monoclinic RuNI (space group Cm, No. 8), substitutional Nb impurity at the Ru site by ML-r2SCAN+rVV10 with HSE06 band edges (remark: further charges may be stable) => (+/0) charge transition level above the VBM 0.91 eV
triclinic Ba3MnHg2SeS5 (space group P-1, No. 2) by ML-r2SCAN+rVV10 => hole effective mass mh* 4.2 m_e
trigonal RbFeTe2O8 (space group P-3m1, No. 164) by ML-HSE06 => estimated bandgap energy 3.47 eV
CaZn2O3 (space group Cmc21), temperature: 300 by ML-r2SCAN => isotope-pure κph at T = 300 K, averaged over directions (BTE, r2SCAN) 9.4 W/m·K
tetragonal ScGaAl (space group I41/amd, No. 141) by ML-r2SCAN => formation energy from the elements -0.56 eV per atom
amorphous SnInS (atomic ratio Sn:In:S = 24:10:66) by ML-r2SCAN with HSE06's shift (remark: a learned potential made the glass; this method failed a lab check) => estimated optical band gap Eg from the Tauc plot 1.38 eV
ML SnSe/Pb(100) interface by ML-r2SCAN+rVV10 with HSE06 band edges (remark: this method failed a lab check) => ΦBn 0.65 eV
monoclinic CuIn2Te3I (space group Cm, No. 8) by ML-r2SCAN => bulk modulus 26.3 GPa
orthorhombic Li2CF6 (2 0 1) (space group Cmmm, No. 65) by ML-r2SCAN => surface formation energy 0.18 J/m^2
tetragonal CuSiP2 (1 0 2) (space group I-42d, No. 122) by ML-RPBE => adsorption energy of atomic nitrogen at the GGA-RPBE level 0.45 eV
tetragonal La3Cu7Si2Sn3Ir (space group P4mm, No. 99) by ML-r2SCAN => ωp 4.25 eV
two-layer TiOBr slab by ML-r2SCAN+rVV10 (remark: this method failed a lab check) => energy per unit area required to separate the layers 0.232 J/m^2
orthorhombic MgSiN2 (space group Pna21, No. 33), substitutional Al impurity at the Si site by ML-r2SCAN with HSE06 band edges (remark: further charges may be stable) => (0/−) charge transition level above the VBM 0.91 eV
monoclinic Sr2Nb2O7 (space group P21, No. 4), neutral vacant Nb site, Nb-rich regime by ML-r2SCAN => formation energy 13.42 eV
rhombohedral Ba3LaGaO6 (01-12) (space group R-3c, No. 167), from the bulk band edges by ML-HSE06 => IP 3.90 eV
monoclinic ZnV2Zr21O48 (space group C2, No. 5) by ML-r2SCAN+rVV10 => bulk modulus 184 GPa